- β-Al₀.₅Ga₁.₅O₃/β-Al₁.₂₅Ga₀.₇₅O₃ (substrate: β-In₀.₂₅Ga₁.₇₅O₃(001)): an ML model of a dielectric-dependent hybrid+SOC (remark: this method failed a lab check) conduction-band edge of β-Al₁.₂₅Ga₀.₇₅O₃ above that of β-Al₀.₅Ga₁.₅O₃ 0.68 eV